Estimates, from a fitted model

compound | ML-estimated bulk modulus [GPa]
Cs2H4Zn | 11.8
H2IrS3 | 47.4
Ta0.8319Ti0.0531B2 (space group P6/mmm) | 314
Zn0.11Cd0.89Se | 54
Ca2Cd2Ge3O10 | 103
Dy3Ni4Ge6 (space group Pnma) | 120
Ho0.28Dy0.72FeO3 | 181
AlO4Re (space group P4_2/mnm) | 243